Learned estimates of DFT results (not first-principles results)

At the ML-DFT (r2SCAN) level, CaMgCo [Cmcm] shows a maximum sphere-projected spin moment of 1.66 Bohr magnetons.
At the ML-DFT (r2SCAN) level, YRuIn [P-62m] shows an average interband contribution to Im(ε) in the 800–2500 nm range of 46.3.
At the ML-r²SCAN+rVV10 level, amorphous Si97Hf3 oxynitride with 83% N (remark: a learned potential made the glass) shows an average bond length of 1.742 Å.
According to ML-DFT (r2SCAN), Sc2MgCo3 [P-3m1] has a V/N of 14.9 Å^3/atom.
According to ML-r²SCAN+rVV10, In6PAs2S3 [C2/m] has a Young's modulus (Y) of 96 GPa.
At the ML-r²SCAN+rVV10 level, CaNi2F6 [P-1] shows a spacing of the two lowest conduction bands in the spin channel of the CBM of 0.03 eV.
At the ML-r²SCAN+rVV10 level, MoO(As2O7) [C2/m] shows a lattice vibrational free energy at 50 K of 79.6 meV atom⁻¹.
According to ML-r²SCAN+rVV10 and r²SCAN, Ba4H5N5 [Cmcm] has a mean polar LO phonon energy of 38.6 meV.
According to ML-r²SCAN+rVV10, a film of tetragonal In(101) on cubic PbS(111) has a minimum distance across the interface d_min of 2.90 Å.
At the ML-DFT (r2SCAN) level, LiCuPO4 [P31m] shows a lattice vibrational free energy at 50 K of 87.2 meV atom⁻¹.
At the ML-r²SCAN+rVV10 level, Er6CoI10 [P-1] shows a spacing of the two lowest conduction bands in the spin channel of the CBM of 0.45 eV.
According to ML-DFT (r2SCAN), Pr2TiZn2 [P4_2/mnm] has a hyperbolic bandwidth of 0.000 eV.
According to ML-r²SCAN+rVV10 shifted to the HSE06 gap, ZnOAl2Te4 [I-4] has a long-wavelength refractive-index anisotropy of 0.31.
At the ML-r²SCAN+rVV10 shifted to the HSE06 gap level, O16H15N3S2 [P-1] shows a long-wavelength limit of the optical refractive index n_∞ of 1.540.
According to ML-r²SCAN+U, KFeO2 [I4_1/amd] has a lattice vibrational free energy at 50 K of 54.2 meV atom⁻¹.
At the ML-DFT (r2SCAN) level, Mg10TaNi2IrAu4 [Pmmn] shows a magnetic energy difference ΔE = E_other − E_FM (lowest-energy other order) of -3 meV per magnetic atom.